Estimates for ideal, clean interfaces

| formula | functional | remark | work of interfacial separation per unit area [J/m²] |
|---|---|---|---|
| Pt(001)/TiAl-terminated Ti3AlN(111) interface | ML-predicted r2SCAN+rVV10 | this method has passed no lab check, and failed one on pairs that react | 6 |